Machine-learning estimates, not calculations

zinc-blende carborundum, Au$_\text{Si}$–N$_\text{C}$ center; surrogate HSE06 (remark: shallow levels aren't counted); E(0/-) - E$_{VBM}$ 1.05 eV
fluorite calcium difluoride, In$_\text{Ca}$–V$_\text{Ca}$ center; surrogate HSE06; pairing energy (positive means attraction) for (In$_\text{Ca}$-V$_\text{Ca}$)′′′ from In$_\text{Ca}$′ + V$_\text{Ca}$′′ -0.63 eV